ScCsPo2 [P6_3/mmc] | ML-GW (G0W0 from r2SCAN) | estimated band gap 1.60 eV
Mg5NbRh4 [Cmmm] | ML-r2SCAN | incompressibility 103 GPa
β-Al0.25In0.25Ga1.5O3/β-(Al0.25Ga0.75)2O3 heterojunction, strained to β-Al0.75In0.5Ga0.75O3 (−201) | an ML model of a dielectric-dependent hybrid+SOC (remark: this method failed a lab check) | conduction band discontinuity ΔEc (positive if higher in β-Al0.5Ga1.5O3) 0.15 eV
Hf2LaNaO6 [Pmn2_1] | ML-r2SCAN+U | incompressibility 165 GPa
Cs4Hf2OF12 [P1] | ML-r2SCAN+rVV10 | estimated band gap 4.56 eV
SI2O6 [C2/c], N on O's site | ML-r2SCAN+rVV10 with HSE06 band edges (remark: further charges may be stable) | (+/0) level relative to the valence band maximum 0.50 eV
BaZn2Ti2O7 [R-3m], at 300 K | ML-r2SCAN | phonon thermal conductivity of the isotopically pure crystal 3.3 W/m-K
Sr0.5Ca0.5HfO3/KTaO3 heterojunction, strained to SrSnO3 (001) | an ML model of a dielectric-dependent hybrid+SOC (remark: this method failed a lab check) | valence band discontinuity ΔEv (positive if higher in Sr0.5Ca0.5HfO3) -0.38 eV
Sr3Ba11 [Immm] | ML-r2SCAN | plasma frequency ωp 1.24 eV
BaSnGeScAs [Pmm2] | ML-HSE06 | estimated band gap 0.00 eV
Hg0.6875Cd0.3125S0.8125Se0.1875/InAlP (In content 68.75%) heterojunction, strained to InP (110) | ML-HSE06+SOC (remark: this method failed a lab check) | conduction band discontinuity ΔEc (positive if higher in In0.6875Al0.3125P) 1.13 eV
crystalline ReZr on a-ZrO2 | ML-r2SCAN (remark: a learned potential made the glass; this method failed a lab check) | effective workfunction Φ_eff 3.60 eV
glassy Si0.85B0.09P0.06O1.371N0.409 | ML-r2SCAN+rVV10 (remark: a learned potential made the glass) | energy of formation from the elements -2.38 eV/atom
TiVO4 [I41/a], (103) surface, from the bulk band edges | ML-HSE06 | VBM depth below vacuum 6.92 eV
RuW4Ta5 [P4/mmm], single W ↔ Ru site swap, charge: 0 | ML-r2SCAN | E_f (close antisite pair) -0.07 eV
Sc2Zn2Te [R-3m] | ML-r2SCAN | formation energy from the elements -0.68 eV/atom
amorphous SiO2/HfO2 gate stack with 3.6×10¹⁴ cations/cm² in its PaO_x dipole layer | ML-r2SCAN (remark: a learned potential made the glass; this method failed a lab check; the HfO2 is largely crystalline) | threshold-voltage change (ΔVTH) -0.213 V
InAs/HgCdS (Hg content 31.25%) heterojunction, strained to ZnTe (001) | ML-HSE06+SOC (remark: this method failed a lab check) | conduction band discontinuity ΔEc (positive if higher in Hg0.3125Cd0.6875S) 0.09 eV
ZrHf2P9O27 [P-1] | ML-r2SCAN+U | hole effective mass 14.4 m_0
TlICl4 [Fddd] | ML-r2SCAN | rigidity modulus 4.47 GPa
YLaLi6S6 [Cc] | ML-r2SCAN | ε∞ 4.64
La4PtCu2Si3HP [R3m] | ML-PBEsol | incompressibility 93 GPa
TaRbO3 [C2/m], interstitial H atom (H_{i}), growth conditions giving the lowest defect formation energy | ML-r2SCAN with HSE06 band edges (remark: further charges may be stable) | defect formation energy at mid-gap 0.26 eV
AlScY2O [P4/mmm] | ML-PBEsol | incompressibility 95 GPa